crystal, symmetry, method, estimated onset above band gap [eV]
GeVAsO6, Pc, ML-r2SCAN+U shifted to the HSE06 gap, 0.13